According to an ML model of a learned potential, amorphous Si77Ge19Ti4 oxynitride with 23% N has a mass density ρ_m of 2.70 g cm⁻³.

According to an ML model of a learned potential, melt-quenched amorphous SiTaOxNy (Si:Ta = 80:20, O:N = 92:8) has a mass density ρ_m of 3.27 g cm⁻³.

At the ML model of a learned potential level, melt-quenched amorphous Sc₀.₀₆As₀.₂₈S₀.₆₆ shows a mass density ρ_m of 2.79 g cm⁻³.

According to an ML model of a learned potential, amorphous Ga9Ge20S71 has a mass density ρ_m of 2.49 g cm⁻³.

According to an ML model of a learned potential, amorphous Ta53Si28La19 oxynitride with 28% N has a mass density ρ_m of 6.09 g cm⁻³.

At the ML model of a learned potential level, melt-quenched amorphous Si₀.₀₇Sb₀.₃₂Te₀.₁₂S₀.₄₉ shows a mass density ρ_m of 4.03 g cm⁻³.

According to an ML model of a learned potential, melt-quenched amorphous Ge₀.₁₅Si₀.₁₂As₀.₁₅Se₀.₅₈ has a mass density ρ_m of 3.82 g cm⁻³.

According to an ML model of a learned potential, melt-quenched amorphous Al₀.₉₆Ta₀.₀₄O₁.₅₄ has a mass density ρ_m of 3.27 g cm⁻³.

According to an ML model of a learned potential, melt-quenched amorphous Ge₀.₂₅As₀.₁₈S₀.₅₇ has a mass density ρ_m of 2.96 g cm⁻³.

At the ML model of a learned potential level, melt-quenched amorphous TaSiAlMgOxNy (Ta:Si:Al:Mg = 59:25:9:7, O:N = 69:31) shows a mass density ρ_m of 5.94 g cm⁻³.

At the ML model of a learned potential level, melt-quenched amorphous GeYSrOxNy (Ge:Y:Sr = 57:31:12, O:N = 64:36) shows a mass density ρ_m of 4.53 g cm⁻³.

At the ML model of a learned potential level, amorphous Si52Al48 oxynitride with 12% N shows a mass density ρ_m of 2.61 g cm⁻³.

At the ML model of a learned potential level, melt-quenched amorphous Sb₀.₄₈Se₀.₅₂ shows a mass density ρ_m of 5.33 g cm⁻³.

According to an ML model of a learned potential, melt-quenched amorphous TeTaOxNy (Te:Ta = 97:3, O:N = 75:25) has a mass density ρ_m of 4.80 g cm⁻³.

At the ML model of a learned potential level, melt-quenched amorphous AlSiLaOxNy (Al:Si:La = 50:38:12, O:N = 71:29) shows a mass density ρ_m of 3.41 g cm⁻³.

At the ML model of a learned potential level, amorphous Sb49Mg47Ti4 oxynitride with 25% N shows a mass density ρ_m of 4.42 g cm⁻³.